Properties predicted by machine learning (not first-principles results):

[ML-DFT-r2SCAN] ReW₅NaAsTe₇ (space group No. 1): Drude plasma frequency = 1.0 eV
[ML-r2SCAN+rVV10] 1L-SnSe contacted by Al(100): unrelaxed separation energy per unit area = 0.6 J/m2
[an ML model of the study of a defect (r2SCAN+rVV10, against HSE06's band edges)] AlGa₇In₂As₁₀ (space group No. 1), Ni_Ga center (remark: further charges may be stable): defect formation energy at mid-gap under the most favorable growth conditions = 1.2 eV
[ML-DD-RSH-CAM] VGaMgO₄ (space group No. 76), vanadium on the magnesium site (remark: further charges may be stable): trap level E_t − E_v (1+/0) = 3.3 eV
[ML-DFT-r2SCAN] Pd₅Bi₂Sn₂Hf₆ (space group No. 25): predicted E_gap = 0.0 eV
[ML-PBEsol + spin-orbit coupling] Au₂Ga₃AlLi₂ (space group No. 42): electron-phonon resistivity at 300 K = 18 μΩ-cm
[ML-BEEF-vdW, on RPBE's structures] TaAl2Si3B4 (space group Immm), (101) surface: C adsorption energy (BEEF-vdW) = 2.2 eV
[ML-r2SCAN+rVV10] a-Ga–Bi–Ge (73 at.% Ga, 20 at.% Bi and 7 at.% Ge) (remark: a learned potential made the glass): E-modulus = 54 GPa
[ML-DFT-r2SCAN] Mg₃Mn/amorphous SiO₂ interface (remark: a learned potential made the glass; this method failed a lab check): gate electrode EWF = 3.3 eV
[ML-r2SCAN+rVV10] TaV2Sb (space group P42/mmc), (112) surface: surface energy = 2.4 J/m2
[ML-DFT-r2SCAN] Ga₂Zn₃Zr (space group No. 194): Drude plasma frequency = 4.6 eV
[ML-DFT-r2SCAN] platinum containing dissolved calcium at 600 kelvin: intergranular segregation free energy = -0.8 eV